Estimates for ideal, clean interfaces

Zr-terminated ZrB2(0001) (aluminium diboride structure)/Rh(001) interface; ML-estimated r2SCAN+rVV10 (remark: this method has passed no lab check, and failed one on pairs that react); work of separation 6.3 J/m²
Pm-3m TmIn3(111) on Pm-3m ThTe(111); ML-estimated r2SCAN+rVV10; work of separation 1.87 J/m²
orthorhombic TlF(100) covered by perovskite GdGaO3(100); ML-estimated r2SCAN+rVV10; work of separation 0.53 J/m²
Pm-3m CoGa(110) on I4/mmm Cs2HgO2(110); ML-estimated r2SCAN+rVV10 (remark: this method failed a lab check: work of separation); work of separation 0.6 J/m²
hexagonal Nd(0001) covered by B2 TiTc(110); ML-estimated r2SCAN+rVV10; work of separation 3.2 J/m²
Heusler Co2FeSi(110) covered by hexagonal MoN(11-20); ML-estimated r2SCAN+rVV10; work of separation 3.78 J/m²
orthorhombic TaVO5(101) covered by fcc Pd(111); ML-estimated r2SCAN+rVV10 (remark: this method failed a lab check: work of separation); work of separation 0.75 J/m²
cubic KCl(100) covered by hexagonal Mg(10-10); ML-estimated r2SCAN+rVV10 (remark: this method failed a lab check: work of separation); work of separation 0.21 J/m²
P42/mnm GeO2(110) on R3m RbIO3(11-20); ML-estimated r2SCAN+rVV10; work of separation 1.3 J/m²
cubic ScPt3(100) covered by orthorhombic PtGe2(010); ML-estimated r2SCAN+rVV10; work of separation 3.33 J/m²
Na2O(110) (antifluorite structure)/V(110) interface; ML-estimated r2SCAN+rVV10 (remark: this method failed a lab check: a work of adhesion's change between two substrates); work of separation 1.77 J/m²
orthorhombic V6Si5(010) covered by hexagonal MgB2(10-11); ML-estimated r2SCAN+rVV10; work of separation 3.1 J/m²
Pm-3m LaB6(111) on P63/mmc WB2(0001); ML-estimated r2SCAN+rVV10; work of separation 3.94 J/m²
cubic ScN(100) covered by tetragonal LaOBr(001); ML-estimated r2SCAN+rVV10; work of separation 0.32 J/m²
cubic Ge(111) covered by monoclinic Ta6S(001); ML-estimated r2SCAN+rVV10 (remark: this method failed a lab check: work of separation); work of separation 3.37 J/m²
Cmcm ZrSi(010) on P4/nmm BiOI(001); ML-estimated r2SCAN+rVV10 (remark: this method failed a lab check: work of separation); work of separation 0.24 J/m²
tetragonal PbClF(001) covered by cubic ScNiSb(100); ML-estimated r2SCAN+rVV10; work of separation 1.12 J/m²
hexagonal CuS(0001) covered by hcp Os(10-11); ML-estimated r2SCAN+rVV10; work of separation 2.93 J/m²
spinel Co3O4(100) covered by orthorhombic Cr3C2(100); ML-estimated r2SCAN+rVV10 (remark: this method failed a lab check: work of separation); work of separation 4.21 J/m²
tetragonal NbP(001) covered by cubic LaRu2(100); ML-estimated r2SCAN+rVV10; work of separation 3.99 J/m²
tetragonal Hf5Te4(110) covered by hexagonal YCu5(10-10); ML-estimated r2SCAN+rVV10; work of separation 1.58 J/m²
orthorhombic Pd3S(001) covered by hexagonal NbB2(10-11); ML-estimated r2SCAN+rVV10; work of separation 2.99 J/m²
P6/mmm TaB2(10-11) on R-3m NaInSe2(10-14); ML-estimated r2SCAN+rVV10 (remark: this method failed a lab check: work of separation); work of separation 0.9 J/m²
ilmenite-type CaSnO3(01-12) covered by hexagonal Nb2GaC(0001); ML-estimated r2SCAN+rVV10 (remark: this method failed a lab check: work of separation); work of separation 2.85 J/m²
orthorhombic CaCl2(110) covered by bcc Nb(111); ML-estimated r2SCAN+rVV10 (remark: this method failed a lab check: work of separation); work of separation 0.82 J/m²
YAlO3(100) (orthorhombic perovskite structure)/Ca(111) interface; ML-estimated r2SCAN+rVV10 (remark: this method failed a lab check: a work of adhesion's change between two substrates); work of separation 1.17 J/m²
fcc Au(111) covered by hcp Tl(0001); ML-estimated r2SCAN+rVV10; work of separation 1.56 J/m²
cubic PbSe(100) covered by anti-Ruddlesden–Popper Ca4Bi2O(001); ML-estimated r2SCAN+rVV10; work of separation 0.59 J/m²
Pmmn TaNi3(001) on P63/mmc Hf(10-11); ML-estimated r2SCAN+rVV10; work of separation 4.55 J/m²
trigonal Ti3O(10-11) covered by hexagonal Co(0001); ML-estimated r2SCAN+rVV10; work of separation 4.1 J/m²
tetragonal CdSnP2(100) covered by cubic KZnF3(110); ML-estimated r2SCAN+rVV10; work of separation 0.62 J/m²
cubic Bi2Sn2O7(110) covered by orthorhombic Cu2SnTe3(010); ML-estimated r2SCAN+rVV10 (remark: this method failed a lab check: work of separation); work of separation 0.32 J/m²